Predictions of a model fitted to DFT for materials that may not exist (not calculations):

At the ML-r²SCAN level, ZrTa₃Co₂ (space group Fmm2, No. 42) shows a R at λ = 550 nm of 59.2 %.
According to ML-r²SCAN, Hf₅ZrZn₄ (space group P4/mmm, No. 123) has a R at λ = 550 nm of 55.2 %.
At the ML-r2SCAN+rVV10 level, La₄MgSbS₂ (space group P2/m, No. 10) shows a R at λ = 550 nm of 31.2 %.
At the ML-r2SCAN+rVV10 level, La₆SbS₅ (space group C2/m, No. 12) shows a R at λ = 550 nm of 17.4 %.
According to ML-r²SCAN, La₅Ti₂S₇ (space group Fmm2, No. 42) has a R at λ = 550 nm of 30.3 %.
According to ML-r²SCAN, LaPbGe₃ (space group I4mm, No. 107) has a R at λ = 550 nm of 61.8 %.
According to ML-r2SCAN+rVV10, Ba₈Sr₆Bi₃As₃P₅ (space group P4/nmm, No. 129) has a R at λ = 550 nm of 29.8 %.
According to ML-r²SCAN, Y₃Pd₃In₈ (space group Immm, No. 71) has a R at λ = 550 nm of 56.5 %.
According to ML-r²SCAN, Hf2Cr9Te4Os6 (space group C2/m) has a R at λ = 550 nm of 51.0 %.
At the ML-r²SCAN level, Ti2W2Rh (space group I4/mmm) shows a R at λ = 550 nm of 60.1 %.
At the ML-r²SCAN level, Sc₂NiGe₃ (space group Cm, No. 8) shows a R at λ = 550 nm of 54.5 %.
According to ML-r²SCAN, Ti₃FeAs₃ (space group P3m1, No. 156) has a R at λ = 550 nm of 48.5 %.
According to ML-r²SCAN, HfNi₄B₄ (space group P4₂/nmc, No. 137) has a R at λ = 550 nm of 52.3 %.
According to ML-r²SCAN, Lu6SiN (space group R-3m) has a R at λ = 550 nm of 47.1 %.
According to ML-r2SCAN+rVV10, LaZrTe₃ (space group C2/m, No. 12) has a R at λ = 550 nm of 37.0 %.
According to ML-r²SCAN, Au₈RuGa₂ (space group C2/m, No. 12) has a R at λ = 550 nm of 64.8 %.
At the ML-r²SCAN level, ScNiCa2 (space group Cmcm) shows a R at λ = 550 nm of 54.2 %.
According to ML-r²SCAN, Mn₃NiSi₄ (space group R3, No. 146) has a R at λ = 550 nm of 47.6 %.
At the ML-r²SCAN level, LaSc3C2Se2 (space group P3m1) shows a R at λ = 550 nm of 36.6 %.
At the ML-r²SCAN level, MnAl₃Co₃AgB₁₆ (space group P4/mmm, No. 123) shows a R at λ = 550 nm of 44.7 %.
According to ML-r²SCAN, Ta2LuTeO6 (space group Fm-3m) has a R at λ = 550 nm of 19.0 %.
At the ML-r²SCAN level, Sr₂Rh₄GeSb₃ (space group Pmm2, No. 25) shows a R at λ = 550 nm of 48.8 %.
According to ML-r²SCAN, CrMnNi2Pt2Co2 (space group I4mm) has a R at λ = 550 nm of 62.4 %.
At the ML-r²SCAN level, Br₂Sn₃In (space group Cmmm, No. 65) shows a R at λ = 550 nm of 58.5 %.